# Learned estimates of DFT results for possibly hypothetical materials (not calculations)

With ML-HSE06 + spin-orbit coupling, we obtain for In0.9375Ga0.0625P0.4375Sb0.5625/CdTe on InSb(001) (remark: this method failed a lab check) a conduction band offset of CdTe with respect to In<sub>0.9375</sub>Ga<sub>0.0625</sub>P<sub>0.4375</sub>Sb<sub>0.5625</sub> of 0.7 eV.